Approximate values from a learned model for known or invented materials (not simulated directly):

When KBrO3 (P213) is calculated with ML-DFT-r2SCAN, the bulk modulus is 22.7 GPa.

When InPd4Sb (Cmcm) is calculated with ML-DFT-r2SCAN, the bulk modulus is 138 GPa.

We ran ML-r²SCAN+rVV10 on Al4BaS7 (P-42m) and found that its bulk modulus is 42.8 GPa.

When Tc2NiRh (Pbam) is calculated with ML-DFT-r2SCAN, the bulk modulus is 295 GPa.